According to ML-DFT (r2SCAN), NaNbTe2 (space group No. 11) (remark: without LO-TO splitting) has a highest zone-center phonon frequency of 238 cm-1.